Estimates, from a fitted model

# ML-estimated formation enthalpy [eV/atom]; ML-estimated mean atomic volume [Å^3]
FeBi, 0.14 20.6
K3Ag9Sb4, -0.22 24.8
HfAl1.66Zn1.34, -0.46 16.56
Y7KS6O5, -3.11 19.05
ZnN6, 0.52 14.42
Eu3Sc5O12, -3.79 12.61
Ga5Ni, -0.20 16.17
KAg2BrF2, -1.49 19.95
Na4ReNO4, -1.58 13.80
Cu2C2Se3, 0.24 19.83
Tb0.03La0.97CoO2.992, -2.58 11.14
FeW2 [Fd-3m, No. 227], 0.08 14.17
MnCuSe3, -0.43 20.5
Zn3GeS5, -0.83 20.5
Pr3Ga5O12, -2.86 12.51
Zn13Ir, -0.14 14.67
Sr3Ge2O7, -2.76 15.41
Cs3Rb(MoO4)2, -2.24 21.9
AlPPt2, -0.75 15.03
ClN6, 0.58 15.77
Cs4ZnBr6, -1.89 39.5
Se13Sn4, -0.33 26.1
Eu2SbO2, -2.61 21.6
CuNiTe2, -0.21 20.2